Please note that all values here are machine-learned estimates of the indicated method's results, not actual calculations or measurements. Some random noise has been added.

System: Ru(0001) on rhombohedral perovskite-type LaAlO3(10-10) with 10.7 S atoms per square nanometre trapped beneath the film (remark: this method failed a lab check: a work of adhesion's change between two substrates); functional: estimated r2SCAN+rVV10; work of separation after relaxation: 0.4 J/m2.
If you need the interfacial work of separation for the Al(111)/ZrSi(210) (FeB structure) interface with 9.1e14 atoms/cm² of Al (remark: this method has passed no lab check, and failed one on pairs that react), estimated r2SCAN+rVV10 gives about 1.9 J/m².
In the estimated r2SCAN description of the Pd(111)/wurtzite-type ZnO(10-10) interface after the addition of S at 4.0 atoms per nm² (remark: not checked against measurements), the work of adhesion (energy per area to part the interface into relaxed surfaces, leaving the impurity where the energy is lower) is about 0.1 J/m2.
The relaxed separation energy per unit area that estimated r2SCAN+rVV10 assigns to Ti-ended Mn5Si3-type Ti5Si3(10-11) coated with Ti(0001), with a sheet density of 1.2e15 C atoms per cm² at the boundary (remark: this method has passed no lab check, and failed one on pairs that react) is about 3.83 J/m².
The relaxed work of separation (impurity left on the energetically preferred surface) for Nb(110) on NbB(111) (CrB structure) with Zr at 0.19 monolayer coverage between them (remark: not checked against measurements), according to estimated r2SCAN, is 3.2 J/m².
Note on the Sr(001)/CrB-type YSi(010) boundary decorated with 1.3e15 atoms/cm² of B (remark: not checked against measurements): relaxed interfacial work of separation with estimated r2SCAN is about 1.53 J/m².
In the estimated r2SCAN+rVV10 description of an overlayer of Ru(0001) on MgGa2O4(001) (spinel structure) with F at 3/4 monolayer coverage at the buried interface (remark: this method failed a lab check: a work of adhesion's change between two substrates), the work of adhesion (energy per area to part the interface into relaxed surfaces, leaving the impurity where the energy is lower) is 0.6 J/m2.
Within estimated r2SCAN, the work of separation (relaxed, with the impurity staying on whichever surface gives the lower energy) for Sn(100) bonded to anti-anatase-type Mo2N(100) with 6.0 atoms of B per square nanometre in between (remark: not checked against measurements) comes to 0.7 J/m2.
Estimated r2SCAN predicts the work of separation for an overlayer of Ta(110) on Al2O3(11-20) (corundum structure) with 0.80 ML of C at the buried interface (remark: not checked against measurements) to be about 1.0 J/m2.
The short answer is that the estimated r2SCAN work of separation (relaxed separated slabs minus the joined interface, per unit area, with the impurity on its preferred side) for W(110) on SiO2(111) (α-cristobalite structure) with P impurities at 2.9e14 cm⁻² between them (remark: not checked against measurements) is 0.04 J/m2.
With the estimated r2SCAN functional, the work of separation for a film of Rh(111) on rhombohedral perovskite-type LaAlO3(10-14) with 9.1e14 N atoms per square centimetre at the interface (remark: not checked against measurements) works out to 0.6 J/m².
We consider Nb(110) in contact with rutile-type MgF2(101) across an interface containing F at 0.65 monolayer coverage (remark: not checked against measurements), for which the estimated r2SCAN relaxed film-substrate work of separation is 0.4 J/m².
Result for Ag(111) on ZrN(001) (rock salt structure) with H at a coverage of 1/2 ML between them (remark: not checked against measurements), estimated r2SCAN level, film-substrate work of separation (including relaxation, with the impurity remaining on the surface where it is more stable): 1.31 J/m2.
The work of separation (relaxed, with the impurity staying on whichever surface gives the lower energy) for an interface holding O at 4.8 atoms per nm² between Rh(111) and Si-ended X1 oxyorthosilicate-type La2SiO5(010) (remark: this method failed a lab check: a work of adhesion's change between two substrates), according to estimated r2SCAN+rVV10, is 1.02 J/m².
What does estimated r2SCAN+rVV10 give for the relaxed work of separation (cost per unit area of detaching the film, with the impurity on the more favourable face) of NiAl(110) bonded to Hf-ended orthorhombic perovskite-type SrHfO3(101) with C at 1/2 monolayer coverage in between (remark: this method failed a lab check: a work of adhesion's change between two substrates)? 1.5 J/m2.
The estimated r2SCAN relaxed work of separation (impurity left on the energetically preferred surface) for the Ni(111)/bismite-type Bi2O3(-101) boundary decorated with 3.3 B atoms per square nanometre (remark: not checked against measurements) is about 2.0 J/m2.
Going by estimated r2SCAN, the relaxed work of separation (cost per unit area of detaching the film, with the impurity on the more favourable face) for Ag(001)/rhombohedral MoB2-type MoB2(10-14) with F at a coverage of 0.56 ML between film and substrate (remark: not checked against measurements) should be about 0.5 J/m².
